Predictions of a model fitted to DFT for real and hypothetical materials (not calculations).

ML-r²SCAN+rVV10 run on amorphous B71Si19Ti10 oxide (remark: a learned potential made the glass) finished: formation energy per atom = -2.69 eV/atom
ML-HSE run on MgZr4TiSn2 (Imm2) finished: estimated energy gap = 0.00 eV